Estimated by a model fitted to DFT

Q: What does ML-r2SCAN+rVV10 give for rhombohedral Ga2O3(01-12) on a tetragonal ZrO2(001) substrate?
A: The W_sep is 2.39 J m-2.

Q: What does ML-r2SCAN+rVV10 give for monoclinic Ni5Ge3(110) on a hexagonal CrSb(0001) substrate?
A: The W_sep is 2.56 J m-2.

Q: What does ML-r2SCAN+rVV10 give for Au(111) deposited on Al-terminated Ta2AlC(0001) (remark: this method has passed no lab check, and failed one on pairs that react)?
A: The W_sep is 3.28 J m-2.

Task: estimate the ML-r2SCAN+rVV10 result for tetragonal CoPt(001) on a cubic ScB12(111) substrate.
Answer: W_sep 5.91 J m-2

Task: estimate the ML-r2SCAN+rVV10 result for orthorhombic Nb3B4(001) on a tetragonal RuO2(100) substrate.
Answer: W_sep 4.83 J m-2

Task: estimate the ML-r2SCAN+rVV10 result for P21/c Co2Al9(101) on Fm-3m PtSn2(111).
Answer: W_sep 1.88 J m-2

Task: estimate the ML-r2SCAN+rVV10 result for orthorhombic CoGe2(111) on a cubic Au(110) substrate.
Answer: W_sep 2.2 J m-2

Q: What does ML-r2SCAN+rVV10 give for I-42d CuAlS2(101) on Pnma GeSe(001)?
A: The W_sep is 0.39 J m-2.

Task: estimate the ML-r2SCAN+rVV10 result for cubic Pt(110) on a cubic ScNiBi(110) substrate (remark: this method failed a lab check: work of separation).
Answer: W_sep 3.53 J m-2

Q: What does ML-r2SCAN+rVV10 give for C2/m Hf2Te(001) on P-43m Cu3VS4(100) (remark: this method failed a lab check: work of separation)?
A: The W_sep is 1.13 J m-2.

Task: estimate the ML-r2SCAN+rVV10 result for hexagonal Sr(10-10) on a trigonal InSiTe3(0001) substrate (remark: this method failed a lab check: work of separation).
Answer: W_sep 1.41 J m-2

Q: What does ML-r2SCAN+rVV10 give for Fm-3m LaS(100) on Pm-3m TbHg(110)?
A: The W_sep is 1.35 J m-2.

Task: estimate the ML-r2SCAN+rVV10 result for orthorhombic ScAlN2(100) [wurtzite (11-20)] on a trigonal MgBe2N2(0001) substrate.
Answer: W_sep 1.89 J m-2

Q: What does ML-r2SCAN+rVV10 give for hexagonal Zr2InN(0001) on a cubic SrTiO3(100) substrate (remark: this method failed a lab check: work of separation)?
A: The W_sep is 3.12 J m-2.

Task: estimate the ML-r2SCAN+rVV10 result for hexagonal LaGa2(10-12) on a monoclinic MoO2(100) substrate.
Answer: W_sep 1.94 J m-2

Q: What does ML-r2SCAN+rVV10 give for Cmcm SrSn(010) on I4/mmm In(110)?
A: The W_sep is 0.91 J m-2.